These calculated values have been blurred a little, so none is exact.

At the approximate dielectric-dependent hybrid + SOC level, the CBO (β-Al<sub>1.25</sub>Ga<sub>0.75</sub>O<sub>3</sub> relative to β-Al<sub>0.5</sub>Ga<sub>1.5</sub>O<sub>3</sub>) for a β-(Al<sub>x</sub>Ga<sub>1−x</sub>)<sub>2</sub>O<sub>3</sub> (x = 0.25)/β-(Al<sub>x</sub>Ga<sub>1−x</sub>)<sub>2</sub>O<sub>3</sub> (x = 0.625) heterostructure on β-Al<sub>1.25</sub>In<sub>0.25</sub>Ga<sub>0.5</sub>O<sub>3</sub>(−201) is about 0.7 eV.
As for the Hf<sub>Ga</sub>–O<sub>i</sub> center in beta-gallium oxide, the metastable (0/-1) level's depth below the conduction band minimum with approximate HSE06 hybrid DFT comes out at 2.15 eV.
The approximate r2SCAN meta-GGA number for the Gibbs free energy of grain boundary segregation of Zn in Ta at 800 K is -1.02 eV.
Question: For the S<sub>O</sub>–Sn<sub>Hf</sub> center in monoclinic hafnium oxide (P2<sub>1</sub>/c, No. 14) (remark: a level of S_O–Sn_Hf may be missing), what is the metastable (+5/+4) level's depth below the conduction band minimum in approximate HSE06 hybrid DFT? Answer: about 5.44 eV.
For the S<sub>O</sub>–H<sub>i</sub> center in β-gallium oxide (C2/m, No. 12), the approximate r2SCAN meta-GGA metastable (+3/+2) level relative to the valence band maximum is about 0.61 eV.
What does approximate r2SCAN (VASP, on a learned potential's structure, coarse mesh) give for the average segregation energy per defect of a Σ5(210) GB in Cu with interstitial C at site 1? -1.21 eV.
The VBO (MoS<sub>2</sub> relative to SnSe) for a SnSe/MoS<sub>2</sub> van der Waals heterostructure (remark: this method failed a lab check: barrier for holes), according to approximate r2SCAN+rVV10 with HSE06 band edges, is -0.83 eV.
Estimated migration energy for two-dimensional diffusion in the (0 0 1) plane for the Te–vacancy pair moving on the Si sublattice in silicon carbide (P6<sub>3</sub>mc, No. 186, 4H, q = -2) (approximate r2SCAN meta-GGA): 4.04 eV.
With the approximate r2SCAN (VASP, relaxed, force limit: 0.01) functional, the dopant segregation energy referenced to the bulk for Sb for Si in the film (site 6, with 4 Ti, 1 Ge and 1 Si as neighbours) at a contact of amorphous Ti0.50(Si,Ge)0.50 on Si0.5Ge0.5, sample 12 works out to -0.79 eV.
